PrRh2Sb4 (space group #62), (100) slab | ML-RPBE | adsorption energy of O by RPBE: -0.07 eV
Pb2O3(100) on BP(110) | ML-r2SCAN+rVV10 (remark: this method failed a lab check) | work of separation: 1.54 J/m²
AlSn2Cl11 (space group #72) | ML-r2SCAN+U | estimated band gap: 3.27 eV
junction between GaN and In0.0625Al0.1875Ga0.75N (substrate: In0.375Al0.5Ga0.125N(10−10)) | ML-HSE06 + spin-orbit coupling (remark: this method failed a lab check) | electron barrier from the first layer into the second: 0.06 eV
Ca2Ni3Sn5 (space group #72), (130) slab | ML-r2SCAN+rVV10 | surface energy: 1.00 J/m2
PdS2 (space group P-3m1), (0001) surface | ML-DFT-r2SCAN | adsorption energy of F by r2SCAN: 1.04 eV
amorphous Si7Ge5Te56S32 | ML-r2SCAN+rVV10 (remark: a learned potential made the glass) | Young's modulus: 17.5 GPa
a-As45Si16Se39 | ML-r2SCAN+D3 (remark: a learned potential made the glass) | formation energy: -0.11 eV/atom
CuHg2InSe4 (space group #8), H_i | an ML model of the study of a defect (r2SCAN+rVV10, against HSE06's band edges) (remark: further charges may be stable) | defect's formation energy in mid-gap, under the growth that favours it: 0.94 eV
Ba2DyReO6 (space group Fm-3m) | ML-DFT-r2SCAN (remark: 4f levels left out) | estimated band gap: 0.00 eV
Pb2Rb5F12 (space group #2) | ML-DFT-HSE06 | estimated band gap: 1.57 eV
Gd15BiO24 (space group #146) | ML-DFT-HSE06 | estimated band gap: 4.30 eV
amorphous Sr0.9Zr0.1O1.1 on Si | ML-r2SCAN with hybrid band edges (remark: a learned potential made the glass; this method failed a lab check) | electron barrier: 0.93 eV
body-centered cubic titanium, single sulfur impurity atom | ML-DFT-r2SCAN | heat of solution from its element: -1.65 eV
SrCaSn2O6 (space group #123), (113) slab, from the bulk band edges | ML-r2SCAN+rVV10 | ionization potential: 5.86 eV
Ba7In4 (space group P-6m2) | ML-DFT-r2SCAN | shear modulus: 8.4 GPa